Estimated by a model fitted to DFT

We ran estimated HSE06 on diffusing In interstitials with charge +3 in wurtzite BeO and found that its migration energy is 1.71 eV.
We ran ML-r2SCAN on interstitial Cu atoms in charge state -1 in 4H-SiC and found that its migration barrier is 1.51 eV.